Machine-learning estimates, not calculations

monoclinic hafnium oxide (P21/c), diffusion of the Y_Hf-v_Hf complex, charge state -5 by ML-estimated r²SCAN -> migration barrier 2.74 eV
3C-silicon carbide (F-43m), Si-site As next to a F interstitial by estimated HSE -> binding energy (positive if they attract) (between neutral defects) 2.7 eV